| Formula | Symmetry | System | Theory | Remark | Result |
|---|---|---|---|---|---|
| tetragonal PbClF(001) on a tetragonal CuGaS2(101) substrate | - | - | ML-r2SCAN+rVV10 with HSE06 band edges | - | valence band lineup (film measured from the substrate) -2.47 eV |
| hexagonal YSF(0001) on an α-ZnAl2S4(100) substrate | - | - | ML-r2SCAN+rVV10 with HSE06 band edges | - | valence band lineup (film measured from the substrate) -0.25 eV |
| Ba3Ga3N5 | P-1, triclinic | (10-1) surface plane | ML-r2SCAN+rVV10 | - | ionization potential (IP) 2.18 eV |
| CuIn3P2Te2 | P-4m2 | (201) surface, from the bulk band edges | ML-r2SCAN+rVV10 | - | ionization potential (IP) 4.78 eV |
| film of cubic PbS(111) on cubic CrN(100) | - | - | ML-r2SCAN+rVV10 | this method failed a lab check | separation work 0.53 J/m2 |
| Y3CoPd | C2/m | - | ML-DFT (r2SCAN) | - | predicted electronic band gap 0.00 eV |
| Mg3N2 | P63/mmc | - | ML-DFT (r2SCAN) | - | ε(0) 12.6 |
| NaTiCu2 | R-3m | (01-18) surface | ML-DFT (r2SCAN) | - | electron work function 3.18 eV |
| Ba7Ca7Ge14Bi2O45 | I-4 | - | ML-DFT (r2SCAN) | without LO-TO splitting | top zone-centre optical mode 838 1/cm |
| PdFe3Sn4 | Pm | (011) surface | ML-DFT (r2SCAN) | - | hydrogen adsorption energy calculated with the r²SCAN functional -0.37 eV |
| Tl(0001) on PbWO4(001) (scheelite structure) | - | - | ML-r2SCAN+rVV10 with HSE06 band edges | - | n-type Schottky barrier height 0.82 eV |
| CaMgCu2Ge2 | P-3m1, trigonal | - | ML-DFT (r2SCAN) | - | compression modulus 74 GPa |
| In2O(PO4) | P-1, triclinic | N_O, optimal growth conditions for forming the defect | ML-r2SCAN with HSE06 band edges | further charges may be stable | defect formation energy E^f for a mid-gap Fermi level 1.78 eV |
| Cs2SnTe3 | C2/m, monoclinic | neutral V_Te, μ_Te at the Te-rich limit | ML-DFT (r2SCAN) | - | formation enthalpy 0.89 eV |
| amorphous Cu77Sn23 oxide | - | - | ML-r2SCAN+rVV10 | a learned potential made the glass | density 6.06 g/cm3 |
| La3P2Se | P-4m2, tetragonal | - | ML-DFT-PBEsol | - | modulus of rigidity 42.2 GPa |
| film of cubic Ar(100) on orthorhombic La3TaO7(100) | - | - | ML-r2SCAN+rVV10 | this method failed a lab check | separation work 0.14 J/m2 |
| Ga2SiSe | I-42d | Si vacancy | ML-r2SCAN with HSE06 band edges | further charges may be stable | E(0/-) - E_VBM 0.51 eV |
| C8H10BrNO | P-1, triclinic | (112) surface plane | ML-r2SCAN+rVV10 | - | surface energy per unit area 0.13 J/m2 |
| Sr3Ni3Sn4Ge2Au3 | R-3m, rhombohedral | - | ML-DFT (r2SCAN) | - | plasma energy 4.33 eV |
| a-Nb–Te–S (36 at.% Nb, 53 at.% Te and 11 at.% S) | - | - | ML-r2SCAN+rVV10 | a learned potential made the glass | density 5.72 g/cm3 |
| Y7MgNiCl14 | Cc | (010) surface | ML-r2SCAN+rVV10 | - | surface energy per unit area 0.38 J/m2 |
| RbAu(SO4)2 | P-1, triclinic | - | ML-DFT (r2SCAN) | - | electronic part of the relative permittivity at the r²SCAN level 3.00 |
| Sc2TiPt3 | P4/mmm, tetragonal | (102) surface plane | ML-DFT (r2SCAN) | - | surface energy per unit area 1.40 J/m2 |